Predictions of a model fitted to DFT for materials that may not exist (not calculations).

When TaAl2Zn2N5 in P1 is calculated with ML-r2SCAN+rVV10, the density is 6.28 g/cm^3. We ran ML-r2SCAN on Ga3Al2Ni2 in C2/m and found that its unscreened free-carrier plasma energy ħω_p is 5.74 eV. When SmK3Sb2 in Ibam is calculated with ML-r2SCAN + SOC, the conduction band spin splitting parameter αc is 0.0000 eV Å. We ran ML-r2SCAN shifted to the HSE06 gap on Cs5Rb3F8 in R-3m and found that its optical birefringence (λ → ∞) is 0.0010.